{"compound": "Zn7Be8RhS16", "space_group": "P1, #1", "method": "ML-r2SCAN", "static dielectric constant κ": 8.8}
{"compound": "Cu2B2Se3S", "space_group": "C2, #5", "method": "ML-r²SCANh", "static dielectric constant κ": 8.9}
{"compound": "Ga5As2NS3", "space_group": "Pmm2", "method": "ML-r2SCAN", "static dielectric constant κ": 11.2}
{"compound": "Na2CdSiSeS3", "space_group": "P21", "method": "ML-r²SCAN and r²SCAN+rVV10", "static dielectric constant κ": 8.3}
{"compound": "Mg3VFe7O16", "space_group": "Pnnm", "method": "ML-r²SCAN+U and HSE06", "static dielectric constant κ": 17.3}
{"compound": "SrAgSF", "space_group": "P4/nmm, #129", "method": "ML-r2SCAN", "static dielectric constant κ": 16.9}
{"compound": "Ni3SrZn2W2O12", "space_group": "R3m, #160", "method": "ML-r2SCAN", "static dielectric constant κ": 21.1}
{"compound": "Rb2Cr2UO10", "space_group": "P2, #3", "method": "ML-r²SCANh", "static dielectric constant κ": 6.8}
{"compound": "AgTiF4", "space_group": "Pbcn, #60", "method": "ML-r²SCAN+U and HSE06", "static dielectric constant κ": 8.1}
{"compound": "In2SiSe5", "space_group": "P1, #1", "method": "ML-r²SCAN and r²SCAN+rVV10", "static dielectric constant κ": 10.3}
{"compound": "Mg2BeCu6O9", "space_group": "P21, #4", "method": "ML-r²SCAN+U and HSE06", "static dielectric constant κ": 9.7}
{"compound": "La2O2(TeO4)", "space_group": "C2/c, #15", "method": "ML-r2SCAN", "static dielectric constant κ": 15.3}
{"compound": "Lu2GeO5", "space_group": "Cmcm", "method": "ML-r²SCAN0", "static dielectric constant κ": 10.7}
{"compound": "Sr4AsPS", "space_group": "I4mm, #107", "method": "ML-r2SCAN", "static dielectric constant κ": 25.7}
{"compound": "H19C15N7O9", "space_group": "P4/m, #83", "method": "ML-r²SCAN and r²SCAN+rVV10", "static dielectric constant κ": 4.19}
{"compound": "pyrochlore Dy2Sn2O7", "method": "ML-r2SCAN", "static dielectric constant κ": 18.3}